Surrogate-model predictions for materials that may not exist

Sb in Fm-3m, dilute Ag solute | ML-DFT (r2SCAN) | solution energy E_sol (elemental solute reference): 0.33 eV
Mo in P63/mmc, dilute Au solute | ML-DFT (r2SCAN) | solution energy E_sol (elemental solute reference): 0.94 eV